Surrogate-model predictions

{"formula": "SiC", "case": "Sc_Si–V_Si complex [-1], 4H", "xc": "ML-estimated r2SCAN", "kinetic barrier to long-range diffusion [eV]": 4.41}
{"formula": "wurtzite AlN", "case": "nearest-neighbor pair of a N interstitial and substitutional Sr on the Al sublattice", "xc": "ML-HSE06", "remark": "shallow levels aren't counted", "thermodynamic -2/-4 level above the valence band [eV]": 5.29}
{"formula": "monoclinic HfO2", "sg": "P21/c", "case": "one Hf atom in place of a host O atom in the first coordination shell of substitutional Ba on the Hf site", "xc": "ML-HSE06", "remark": "shallow levels aren't counted", "energy of the -1/-2 transition above the valence band top [eV]": 4.43}
{"formula": "sapphire (Al2O3)", "case": "nearest-neighbour pair of Cu at an interstitial site and substitutional In on the Al site", "xc": "ML-HSE06", "binding energy (positive if they attract) (In_Al(0) + Cu_i(-1) → In_Al–Cu_i(-1)) [eV]": 1.27}
{"formula": "wurtzite GaN", "sg": "P63mc", "case": "Be_i interstitial beside a vacant N site", "xc": "ML-estimated HSE06", "stabilization energy of the pair in v_N(-1) + Be_i(+2) → v_N–Be_i(+1) [eV]": 2.68}
{"formula": "HfSiO4", "sg": "I41/amd", "case": "migration of interstitial Au, zircon-type, charge +3", "xc": "surrogate HSE06", "migration enthalpy [eV]": 1}
{"formula": "monoclinic ZrO2", "case": "Hf_Zr substitutional defect and the Cl_O substitutional defect on neighbouring sites", "xc": "ML-estimated HSE06", "remark": "shallow levels aren't counted", "ε(0/-1) above the valence band maximum [eV]": 5.03}
{"formula": "bulk 2H-WSe2", "case": "Al_W-O_Se complex", "xc": "estimated HSE06", "binding energy associated with Al_W(0) + O_Se(0) → Al_W–O_Se(0) [eV]": 0.44}
{"formula": "silicon", "case": "Sb_Si-Na_i complex", "xc": "ML-estimated HSE06", "charge-neutral pair binding energy [eV]": -0.05}
{"formula": "zinc-blende SiGe", "sg": "F-43m", "case": "Sb-on-Si substitution in the first coordination shell of the H interstitial, an ordered alloy", "xc": "surrogate HSE06", "remark": "shallow levels aren't counted", "(+2/0) level measured from the valence band maximum [eV]": 0.06}
{"formula": "CdTe", "sg": "F-43m", "case": "niobium migration by the vacancy mechanism, zinc-blende, on Cd's site, paired with a vacancy of Cd, charge -1", "xc": "ML-estimated r2SCAN", "kinetic barrier to long-range diffusion [eV]": 1.52}
{"formula": "rock-salt MgO", "case": "substitutional Ag on the Mg sublattice next to an As atom occupying a Mg site", "xc": "ML-estimated HSE06", "remark": "shallow levels aren't counted", "position of the +1/0 level above the VBM [eV]": 2.92}